Q: What does ML-hybrid DFT (HSE06) give for the (11-23) surface of (HXe)(CN) (R3m) (from the bulk band edges)?
A: The ionization potential is 6.6 eV.